Machine-learning estimates, not calculations

compound, theory, remark, work of separation [J/m²]
Rh(001)/SiO2(111) (α-cristobalite structure), ML-predicted r2SCAN+rVV10, this method failed a lab check: a work of adhesion's change between two substrates, 1.03
PdHg(111)/Ba2PdF6(100) interface, ML-predicted r2SCAN+rVV10, this method failed a lab check: work of separation, 0.61
Mo3B2(110)/BaPd(010) interface, ML-predicted r2SCAN+rVV10, -, 1.81
SrMoO4(001)/SiGe(110) interface, ML-predicted r2SCAN+rVV10, -, 0.74
Mo5Si3(100)/YZn(100) interface, ML-predicted r2SCAN+rVV10, -, 3.52
Pm-3m MgAg(110) on P63/mmc YSF(10-10), ML-predicted r2SCAN+rVV10, this method failed a lab check: work of separation, 0.54
NbB(010)/PdCoO2(0001) interface, ML-predicted r2SCAN+rVV10, -, 5.56
Cmcm NiB(010) on Pnma MoGe2(101), ML-predicted r2SCAN+rVV10, -, 2.84
P63/mmc PtSn(10-10) on Im-3m Nb(110), ML-predicted r2SCAN+rVV10, -, 2.89
Dy(0001)/Nb3Ge(111) interface, ML-predicted r2SCAN+rVV10, -, 3.16
Au(100)/NaInSe2(01-12) interface, ML-predicted r2SCAN+rVV10, this method failed a lab check: work of separation, 0.92
R-3c RhF3(01-12) on C2/c Ta2O5(100), ML-predicted r2SCAN+rVV10, -, 1.47
Ti3SiC2(0001)/KHoS2(0001) interface, ML-predicted r2SCAN+rVV10, this method failed a lab check: work of separation, 0.43
TaC(100)/NaErS2(10-14) interface, ML-predicted r2SCAN+rVV10, this method failed a lab check: work of separation, 0.7
Ba3P2O8(0001)/CaS(100) interface, ML-predicted r2SCAN+rVV10, -, 0.37
YPt2(110)/VNi3(101) interface, ML-predicted r2SCAN+rVV10, -, 4.67
Ag(111)/PrBr3(10-10) interface, ML-predicted r2SCAN+rVV10, this method failed a lab check: work of separation, 0.36
VB(010)/cubic C(111) interface, ML-predicted r2SCAN+rVV10, this method failed a lab check: work of separation, 6.26
TiAl3(001)/CaCN2(01-12) interface, ML-predicted r2SCAN+rVV10, this method failed a lab check: work of separation, 0.85
YIr2(110)/Ti3Ge(110) interface, ML-predicted r2SCAN+rVV10, -, 4.3
LaRh2(100)/TiSi(001) interface, ML-predicted r2SCAN+rVV10, -, 3.41
Ba3SnO(100)/YB12(110) interface, ML-predicted r2SCAN+rVV10, -, 1.89
BaNbO3(110)/Zr3Te(101) interface, ML-predicted r2SCAN+rVV10, -, 1.59
PtCoO2(11-20)/PdHg(111) interface, ML-predicted r2SCAN+rVV10, -, 1.95